formula	space group	case	theory	result
InZrF5	P21/c	(10-1) surface, from the bulk band edges	ML-DFT (r2SCAN)	ionization potential 6.00 eV
AgAlBe₂S₄	No. 7	-	ML-r2SCAN, averaged at 300 K, over all directions	mean hole mass 1.46 mₑ